Approximate values from a learned model:

Q: What does ML-HSE06 on a learned potential's paths give for diffusion of interstitial Al in gallium aluminum arsenide Ga₇AlAs₈ (F-43m) (ion charge: 3, path: the easiest)?
A: The migration energy ΔEm is 1.01 eV.

Q: What does ML-r²SCAN on a learned potential's paths give for Ti migration by the interstitial mechanism in Ti3Ru2 (I4/mmm) (path: the easiest)?
A: The migration energy ΔEm is 0.53 eV.

Task: estimate the ML-r²SCAN on a learned potential's paths result for V_Bi migration in neodymium bismuth oxide Nd₃BiO₆ (R-3) (ion charge: 2, path: the easiest).
Answer: migration energy ΔEm 2.52 eV

Q: What does ML-r²SCAN on a learned potential's paths give for V_Te migration in sodium telluride Na₂Te₂ (P6₃/mmc) (ion charge: 2, path: the easiest)?
A: The migration energy ΔEm is 0.59 eV.

Task: estimate the ML-r²SCAN on a learned potential's paths result for V_Rh migration in MgMn₃Rh₄ intermetallic (Pmmm) (path: the easiest).
Answer: migration energy ΔEm 2.29 eV

Q: What does ML-HSE06 on a learned potential's paths give for V_K migration in potassium mercury fluoride KHgF₃ (Pm-3m) (ion charge: 1, path: the easiest)?
A: The migration energy ΔEm is 0.59 eV.

Q: What does ML-HSE06 on a learned potential's paths give for V_Ga migration in indium gallium phosphide InGa₃P₄ (I-42m) (ion charge: 1, path: the easiest)?
A: The migration energy ΔEm is 2.04 eV.

Q: What does ML-r²SCAN on a learned potential's paths give for N migration by the vacancy mechanism in InTiN2 (P4/mmm) (path: the easiest)?
A: The migration energy ΔEm is 1.45 eV.

Q: What does ML-HSE06 on a learned potential's paths give for diffusion of interstitial Mg in MgZnTeSe (R3m) (ion charge: 2, path: the easiest)?
A: The migration energy ΔEm is 0.62 eV.

Q: What does ML-HSE06 on a learned potential's paths give for O migration by the vacancy mechanism in CsC2O2 (C2/m) (charge: -2, path: the easiest)?
A: The migration energy ΔEm is 0.74 eV.

Task: estimate the ML-HSE06 on a learned potential's paths result for Li migration by the vacancy mechanism in Li2NiScF7 (Imm2) (charge: 1, path: the easiest).
Answer: migration energy ΔEm 0.48 eV

Q: What does ML-HSE06 on a learned potential's paths give for V_Cd migration in cadmium titanium oxide Cd₂TiO₄ (P4₁22) (ion charge: 2, path: the easiest)?
A: The migration energy ΔEm is 0.36 eV.

Q: What does ML-r²SCAN+U on a learned potential's paths give for V_Mg migration in Mg₂GeTa₂O₈ (P4₂/mbc) (ion charge: 2, path: the easiest)?
A: The migration energy ΔEm is 1.53 eV.

Q: What does ML-r²SCAN on a learned potential's paths give for V_Pa migration in francium protactinium telluride FrPaTe₃ (Pm-3m) (ion charge: 2, path: the easiest)?
A: The migration energy ΔEm is 1.89 eV.

Q: What does ML-r²SCAN on a learned potential's paths give for As migration by the interstitial mechanism in Li5AsO (Ama2) (charge: 2, path: the easiest)?
A: The migration energy ΔEm is 0.58 eV.

Task: estimate the ML-HSE06 on a learned potential's paths result for V_Ca migration in Ca₂SiO₄ (Pnma) (ion charge: 2, path: the easiest).
Answer: migration energy ΔEm 0.92 eV